an ML model of a dielectric-dependent hybrid+SOC predicts that BaTi₀.₇₅Hf₀.₂₅O₃/barium titanate (substrate: PrScO₃(001)) (remark: this method failed a lab check) has a VBO (BaHf₀.₂₅Ti₀.₇₅O₃ − BaTiO₃) of -0.27 eV. ML-r2SCAN+rVV10 gives neutral V_Ag in K₂AgAuCl₆ in I4/mmm, #139 (Ag-rich) an E_f of 1.43 eV. ML-r²SCAN predicts that amorphous La39Zn32B21Sc8 oxide (remark: a learned potential made the glass) has a zero-frequency dielectric constant of 17.7. ML-r2SCAN+rVV10 gives WVTe₄ in C2/m, #12 a Drude plasma frequency of 2.05 eV. ML-r²SCAN gives YZnIn in P63/mmc a predicted VBM–CBM gap of 0.00 eV. ML-r2SCAN+rVV10 with HSE06 band edges predicts that NiAl(110) on SrHfO3(001) (orthorhombic perovskite structure) has an Ec − EF at the interface of 1.93 eV. ML-r2SCAN+rVV10 gives Cm ScAl3N4(010) [wurtzite (11-20)] on P63/mmc Ru(10-10) (remark: this method failed a lab check) a work of separation of 2.95 J/m2. ML-r²SCAN predicts that the Ir–Cu exchange defect in Ir₂Cu₃ in R3̄m, #166 (charge: 0) has a formation energy of a close antisite pair of 0.27 eV. ML-r²SCAN predicts that NaLi₂AsO₄ in I4̄2m, #121 has a me* of 0.53 m_0. ML-r2SCAN+rVV10 gives amorphous Sn38Ba38In20Ge4 oxide (remark: a learned potential made the glass) a formation energy relative to the pure elements of -2.17 eV/atom. ML-r2SCAN+rVV10 gives RbKCaCl₄ in P4/mbm, #127 a ΔHf of -2.51 eV/atom. an ML model of a dielectric-dependent hybrid+SOC gives β-Al0.75In0.5Ga0.75O3/β-Ga2O3 on β-Al0.25In0.5Ga1.25O3(−201) (remark: this method failed a lab check) a CBO (β-Ga₂O₃ − β-Al₀.₇₅In₀.₅Ga₀.₇₅O₃) of -0.39 eV. ML-r²SCAN gives amorphous In40Zn39Ga21 oxide (remark: a learned potential made the glass) a zero-frequency dielectric constant of 14.1. ML-r²SCAN gives the (2 0 1) surface plane of Co₂₀PdSe₂₁ in C2/m, #12 a surface energy σ of 0.55 J/m2. ML-HSE06+SOC gives gallium arsenide/MgS₀.₈₁₂₅Se₀.₁₂₅Te₀.₀₆₂₅ (substrate: GaP(001)) (remark: this method failed a lab check) a CBO (MgS₀.₈₁₂₅Se₀.₁₂₅Te₀.₀₆₂₅ − GaAs) of 0.05 eV. ML-r²SCAN predicts that CsTh4Al3Si7 in P-6m2 has a Drude plasma frequency of 3.00 eV.